Note: every value here is a machine-learned estimate of the named method's result; none was calculated or measured. Some random noise has been added.

In surrogate HSE06 hybrid DFT, the binding energy (positive if they attract) (between neutral defects) associated with interstitial ruthenium next to a bromine dopant on an oxygen site (Ruᵢ–Br_O) in α-quartz germanium oxide is 0.3 eV.
For the (Sn_Si + Li_i) complex in zinc-blende Si0.5Ge0.5 (No. 216, chemically ordered alloy), the pairing energy for neutral defects (positive if bound) at the surrogate HSE06 hybrid DFT level of theory is about 0.2 eV.
We report the surrogate r2SCAN meta-GGA interfacial work of separation (both surfaces relaxed, impurity retained by the one that binds it more strongly) for Os(0001) deposited over carbon at a dose of 9.9e14 cm^-2 on Nb$_2$O$_5$(111) (remark: not checked against measurements) as 1.05 J/m^2.
When a Pd_i-Au_Al pair in B3 AlAs is treated with surrogate HSE06 hybrid DFT, the complex binding energy for neutral defects (energy released on pairing) is 1.96 eV.
If you need the best-site segregation energy (interface minus semiconductor interior) for arsenic at a site normally held by Si sitting between the Hf$_2$Cu film and the Si(110) surface (remark: an idealized interface), surrogate r2SCAN meta-GGA gives about -1.01 eV.
What does surrogate HSE06 hybrid DFT give for the interstitial trapping energy (energy before capture minus energy after, neutral charge states throughout) of the complex formed when interstitial chromium joins a vacancy decorated with one Bi on adjacent substitutional sites in Si? about 2.4 eV.
